Machine-learning estimates, not calculations

{"formula": "cubic InAs(110) on top of tetragonal ZnGeP2(110)", "xc": "surrogate r2SCAN+rVV10", "ideal work of separation (W_sep) [J/m^2]": 0.94}
{"formula": "Fm-3m YH2(111) on P42/mnm ZnF2(101)", "xc": "surrogate r2SCAN+rVV10", "remark": "this method failed a lab check: work of separation", "ideal work of separation (W_sep) [J/m^2]": 1.37}
{"formula": "Pnma PdSi(011) on P42/mnm SnO2(101)", "xc": "surrogate r2SCAN+rVV10", "remark": "this method failed a lab check: work of separation", "ideal work of separation (W_sep) [J/m^2]": 2.06}
{"formula": "CuAu(101) in contact with delafossite-structured PtCoO2(11−20)", "xc": "surrogate r2SCAN+rVV10", "remark": "this method has passed no lab check, and failed one on pairs that react", "separation work [J/m^2]": 1.95}
{"formula": "monoclinic Pt3Si(11-1) on top of orthorhombic NdBO3(011)", "xc": "surrogate r2SCAN+rVV10", "remark": "this method failed a lab check: work of separation", "ideal work of separation (W_sep) [J/m^2]": 1.22}
{"formula": "3C-Ag(110) on top of cubic ScPt(111)", "xc": "surrogate r2SCAN+rVV10", "ideal work of separation (W_sep) [J/m^2]": 2.45}
{"formula": "CsCl-type ErMg(110) on top of tetragonal Mo2N(100)", "xc": "surrogate r2SCAN+rVV10", "ideal work of separation (W_sep) [J/m^2]": 3.02}
{"formula": "trigonal HfS2(0001) on top of rhombohedral KPrTe2(0001)", "xc": "surrogate r2SCAN+rVV10", "ideal work of separation (W_sep) [J/m^2]": 0.35}
{"formula": "cubic ZrB12(111) on top of cubic TbHg(111)", "xc": "surrogate r2SCAN+rVV10", "ideal work of separation (W_sep) [J/m^2]": 3.97}
{"formula": "tetragonal Ti4O5(001) on top of cubic BAs(110)", "xc": "surrogate r2SCAN+rVV10", "remark": "this method failed a lab check: work of separation", "ideal work of separation (W_sep) [J/m^2]": 1.77}
{"formula": "Ir(111) in contact with CrB-structured NbB(010)", "xc": "surrogate r2SCAN+rVV10", "remark": "this method has passed no lab check, and failed one on pairs that react", "separation work [J/m^2]": 5.48}
{"formula": "P63/mmc WB2(0001) on I-42d AgGaSe2(103)", "xc": "surrogate r2SCAN+rVV10", "remark": "this method failed a lab check: work of separation", "ideal work of separation (W_sep) [J/m^2]": 2.72}